Calculated results with some random noise added

Crystal  Space group  Case  Method  Remark  Result
AlN  -  beryllium on the aluminum site next to boron on the aluminum site (BeAl–BAl)  approximate HSE06  the host may rearrange around B_Al–Be_Al(+1)  binding energy of the complex ((B$_{\mathrm{Al}}$-Be$_{\mathrm{Al}}$)$^{+}$ formed from B$_{\mathrm{Al}}^{+}$ + Be$_{\mathrm{Al}}^{0}$, energy released on pairing) -0.13 eV
HfSiO4  I41/amd  vacancy of O next to a vacancy of O  approximate HSE06  -  binding energy of the complex ((Vac$_{\mathrm{O}}$-Vac$_{\mathrm{O}}$)$^{+}$ formed from Vac$_{\mathrm{O}}^{0}$ + Vac$_{\mathrm{O}}^{+}$, energy released on pairing) 1.36 eV
monoclinic Ga$_{2}$O$_{3}$  -  oxygen divacancy (VO–VO)  approximate HSE06  v_O–v_O(+4) has rearranged away from the named sites  binding energy of the complex ((Vac$_{\mathrm{O}}$-Vac$_{\mathrm{O}}$)$^{4+}$ formed from Vac$_{\mathrm{O}}^{2+}$ + Vac$_{\mathrm{O}}^{2+}$, energy released on pairing) -0.95 eV
monoclinic HfO$_{2}$  P2$_{1}$/c, No. 14  lithium in an interstitial position next to magnesium on the hafnium site (Li$_{\mathrm{i}}$–Mg$_{\mathrm{Hf}}$)  approximate HSE06  -  binding energy of the complex (E$_{F}$ at midgap, energy released on pairing) 1 eV